At the ML-r2SCAN+rVV10 level, amorphous 54SiO2-31ZnO-14.9Al2O3 (mol%) (remark: a learned potential made the glass) shows a density of 3.10 g/cm³.
At the ML-r2SCAN+rVV10 level, the (100) surface of BeMgGe2P4 (I-4, no. 82) shows an E_vac − E_VBM of 5.13 eV.
At the ML-HSE06 + spin-orbit coupling level, AlSb/In0.125Ga0.875Sb on InP(001) (remark: this method failed a lab check) shows a CBM of In0.125Ga0.875Sb relative to AlSb of -0.06 eV.
According to ML-r2SCAN with HSE06 band edges, the V_Be defect in BeSiP2 (Pmc21, no. 26) (optimal growth conditions for forming the defect) (remark: further charges may be stable) has an energy of defect formation with the Fermi level at the gap centre of 2.31 eV.
At the ML-r²SCAN level, the (42-1) surface of TiAlScO5 (C2/c, no. 15) shows an E_vac − E_VBM of 7.08 eV.
According to ML-r2SCAN+rVV10 with HSE06 band edges, the single-layer α-In2Se3 (octahedral In down)/NiSi2(111) interface (remark: this method failed a lab check) has an Ec − EF at the interface of -0.44 eV.
According to ML-r²SCAN, Ga2ScBa2Cs8P4 (Pm, no. 6) has an estimated energy band gap of 0.00 eV.
According to ML-r²SCAN, Ga2Mn5Se2 (Cmce, no. 64) has a formation energy of -0.41 eV/atom.
According to ML-r2SCAN+rVV10 with HSE06 band edges, V2AlC(0001) (P63/mmc)/Au2O3(100) (Fdd2) (remark: this method failed a lab check) has an Ec − EF at the interface of 1.32 eV.
According to ML-r2SCAN with HSE06 band edges, Cu on Mg's site in Mg2ZnP2 (P3m1) (remark: further charges may be stable) has a (−1/0) thermodynamic transition level above the valence band edge of 0.16 eV.
At the ML-HSE level, the (10-11) surface of Al5AgS8 (R-3m, no. 166) (from the bulk band edges) shows an E_vac − E_VBM of 6.21 eV.
According to ML-r²SCAN, amorphous 76.5SiO2-16La2O3-7.4Ta2O5 (mol%) (remark: a learned potential made the glass) has a total dielectric constant (electronic + ionic) of 9.6.
According to ML-r2SCAN+rVV10, amorphous Si63Ta24Ti13 oxide (remark: a learned potential made the glass) has a density of 3.69 g/cm³.
According to ML-r2SCAN+rVV10, amorphous 82.4SnO2-9.9Al2O3-7.7ZnO (mol%) (remark: a learned potential made the glass) has an E of 134 GPa.
According to ML-r²SCAN, the (001) surface of AlMoSi (I4mm, no. 107) has a specific surface energy of 1.97 J/m².
At the ML-r²SCAN level, the (10-14) surface of CoGdB (P63/mmc, no. 194) shows an electron work function of 3.20 eV.
According to ML-r²SCAN, NbCu2V3 (P4/mmm, no. 123) has a G-modulus of 52 GPa.
According to ML-HSE06 + spin-orbit coupling, Mg0.3125Zn0.6875O/Al0.1875Ga0.8125N on GaN(0001) (remark: this method failed a lab check) has a CBM of Al0.1875Ga0.8125N relative to Mg0.3125Zn0.6875O of 0.14 eV.
According to ML-r2SCAN+rVV10, amorphous Al0.41La0.33Si0.16Ca0.1O1.17N0.24 (remark: a learned potential made the glass) has a density of 4.34 g/cm³.
At the ML-r2SCAN+U level, PdSnBi2O6 (C2/c, no. 15) shows a G-modulus of 42.7 GPa.
According to ML-r2SCAN+rVV10, amorphous 93.3WO3-2.6Lu2O3-4.1TiO2 (mol%) (remark: a learned potential made the glass) has a formation energy of -2.32 eV/atom.
At the ML-r²SCAN level, a neutral Sn vacancy in ScGa3Sn (Pm-3m) (Sn-rich) shows a formation energy of -0.17 eV.
According to an ML model of a learned potential, amorphous As61Ti20Y19 oxynitride with 16% N has a density of 4.32 g/cm³.
At the ML-HSE level, amorphous 55SiO2-35SrO-10TiO2 (mol%) (remark: a learned potential made the glass) shows an estimated Eg (with band tails) of 4.69 eV.
At the ML-r²SCAN level, NbZr2ScC4 (R-3m, no. 166) shows an estimated energy band gap of 0.00 eV.
At the ML-r²SCAN level, TiSb/Ge(111) shows a γ_int of 0.62 J/m².
At the ML-r2SCAN+rVV10 with HSE06 band edges level, the Cu2HgSiTe4(110) (I-42m)/MgTa2O6(100) (P42/mnm) interface shows a VBM of Cu2HgSiTe4 relative to MgTa2O6 of 3.70 eV.
At the ML-r²SCAN level, Ba4Sr4Ca5 (Cmmm) shows a bulk modulus of 11.7 GPa.
At the ML-r²SCAN level, TiVCoAl (F-43m) shows a hole effective mass mh* of 0.69 m_0.
At the ML-r²SCAN level, the (101) surface of Cr3Hf2N4 (C2/m, no. 12) shows a specific surface energy of 1.67 J/m².
According to ML-r2SCAN with HSE06 band edges, Mo3Ga on AlN(0001) (remark: this method failed a lab check) has an Ec − EF at the interface of 2.37 eV.
At the ML-r²SCAN level, amorphous Ta0.58Si0.42O1.317N0.649 (remark: a learned potential made the glass) shows an estimated Eg (with band tails) of 2.43 eV.